| Compound | Method | Remark | Elastic modulus (E) [GPa] |
|---|---|---|---|
| amorphous 70ZnO·21SiO2·9SnO2 | ML-r2SCAN+rVV10 | a learned potential made the glass | 92 |
| amorphous Hf0.63Si0.33In0.04O1.391N0.392 | ML-r2SCAN+rVV10 | a learned potential made the glass | 134 |
| amorphous 67ZnO·19SnO2·14MgO | ML-r2SCAN+rVV10 | a learned potential made the glass | 107 |
| amorphous 80.2Ta2O5·19.8TeO2 | ML-r2SCAN+rVV10 | a learned potential made the glass | 87 |
| amorphous In26Zr16Te46Se12 | ML-r2SCAN+rVV10 | a learned potential made the glass | 30.0 |
| amorphous Fe75Nb7Co6B12 | ML-DFT (r2SCAN) | a learned potential made the glass; the modulus is about 15% above a fully relaxed glass's | 156 |
| amorphous 81.8Sc2O3·18.2SiO2 | ML-r2SCAN+rVV10 | a learned potential made the glass | 132 |
| amorphous Si0.89B0.11O0.993N0.635 | ML-r2SCAN+rVV10 | a learned potential made the glass | 124 |
| amorphous 40.7La2O3·36.3Sc2O3·23HfO2 | ML-r2SCAN+rVV10 | a learned potential made the glass | 105 |
| amorphous Si0.96Ca0.04O1.307N0.436 | ML-r2SCAN+rVV10 | a learned potential made the glass | 105 |
| amorphous W64Co23B5Al8 | ML-DFT (r2SCAN) | a learned potential made the glass; the modulus is about 15% above a fully relaxed glass's | 210 |
| amorphous W58Y42 | ML-DFT (r2SCAN) | a learned potential made the glass; the modulus is about 15% above a fully relaxed glass's | 78 |